Predictions of a model fitted to DFT for known or invented materials (not first-principles results):

Calculations on tetragonal MgBe2SnGe2As6 (P4) with ML-r2SCAN+rVV10 yield a hole mass of 0.4 m_e.
Calculations on monoclinic LiSr2AsH2 (P21/c) with ML-r²SCAN yield a hole mass of 0.8 m_e.
Calculations on LiUNpO6 (Imma) with ML-r²SCAN yield a hole mass of 11 m_e.
Calculations on triclinic Ge11H9BrN2O2 (P-1) with ML-r2SCAN+rVV10 yield a hole mass of 1.5 m_e.
Calculations on orthorhombic rubidium tin arsenide (Rb2SnAs2) (Ibam) with ML-r2SCAN+rVV10 yield a hole mass of 1.3 m_e.
With ML-r²SCAN, we obtain for monoclinic rubidium yttrium lanthanum oxide (Rb3Y2LaO6) (C2/m) a hole mass of 3.0 m_e.
With ML-r2SCAN+rVV10, averaged at 300 K, we obtain for C14H14CuN8O12 (P-1) a mean hole mass of 21 mₑ.
Calculations on BaAc2Al2TiO9 (P3m1) with ML-r2SCAN+U yield a hole mass of 2.1 m_e.